Estimated by a model fitted to DFT

## cubic TiRu(110)/hexagonal Mo2GaC(10-10)
estimated r2SCAN+rVV10 results
W_sep: 3.4 J m-2

## orthorhombic Ta5B6(010)/rhombohedral BaTiF6(10-10)
estimated r2SCAN+rVV10 results
remark: this method failed a lab check: work of separation
W_sep: 0.6 J m-2

## orthorhombic ScGe2(021)/orthorhombic SrZrO3(001)
estimated r2SCAN+rVV10 results
remark: this method failed a lab check: work of separation
W_sep: 1.1 J m-2

## P63/mcm Hf5Si3(10-10) on Fd-3m PrMg2(111)
estimated r2SCAN+rVV10 results
W_sep: 2.5 J m-2

## Hf(0001)–ReB2(10−10) interface
estimated r2SCAN+rVV10 results
remark: this method has passed no lab check, and failed one on pairs that react
W_sep: 5.5 J m-2

## Pm-3n Mo3Ga(111) on P-6m2 InSe(0001)
estimated r2SCAN+rVV10 results
remark: this method failed a lab check: work of separation
W_sep: 2 J m-2

## bcc Li(100)/L12 NbIr3(100)
estimated r2SCAN+rVV10 results
W_sep: 3.4 J m-2

## CuZn(110) on MoO2(010) (tugarinovite structure)
estimated r2SCAN+rVV10 results
remark: this method has passed no lab check, and failed one on pairs that react
W_sep: 0.9 J m-2

## Hf(0001)–SrF2(110) interface
estimated r2SCAN+rVV10 results
remark: this method failed a lab check: a work of adhesion's change between two substrates
W_sep: 0.9 J m-2

## P63/mmc Ti2AlC(0001) on I4/mmm Mn2Au(110)
estimated r2SCAN+rVV10 results
W_sep: 3.6 J m-2

## tetragonal Zr2Ni(101)/hexagonal WSe2(0001)
estimated r2SCAN+rVV10 results
remark: this method failed a lab check: work of separation
W_sep: 1.1 J m-2

## Fm-3m Ca(100) on P63/mmc Ta2GaC(0001)
estimated r2SCAN+rVV10 results
W_sep: 2.2 J m-2

## Ag(001)–Mo-terminated Mo3Si(001) interface
estimated r2SCAN+rVV10 results
remark: this method has passed no lab check, and failed one on pairs that react
W_sep: 2.4 J m-2

## B2 PrMg(110)/orthorhombic Ru4Si3(001)
estimated r2SCAN+rVV10 results
W_sep: 3.3 J m-2

## R32 Ni3Se2(01-12) on P-3m1 CaCd2Sb2(0001)
estimated r2SCAN+rVV10 results
remark: this method failed a lab check: work of separation
W_sep: 0.4 J m-2

## δ-Ni2Si(100)/cubic Ca(100)
estimated r2SCAN+rVV10 results
W_sep: 2.6 J m-2